Q: What does ML-r2SCAN+rVV10 with HSE06 band edges give for Pm-3m SmRh(110) on Fd-3m Si(110) (remark: this method failed a lab check; 4f levels left out)?
A: The electron barrier is 0.53 eV.